Machine-learning estimates, not calculations

monoclinic hafnium(IV) oxide, Oᵢ-Te_O complex by estimated DFT-HSE06 => Eb (isolated defects minus complex) for Te_O⁺² + Oᵢ⁰ ⇌ (Te_O-Oᵢ)⁺² 3.03 eV
4H-SiC (P63mc), La on C's site next to Zn on Si's site by ML-estimated DFT-HSE06 => Eb (isolated defects minus complex) for neutral pair from neutral constituents 3.94 eV
sapphire (aluminum(III) oxide), Ti_Al-Ba_Al complex by ML-estimated DFT-HSE06 => Eb (isolated defects minus complex) for Ba_Al⁻¹ + Ti_Al⁰ ⇌ (Ba_Al-Ti_Al)⁻¹ 0.25 eV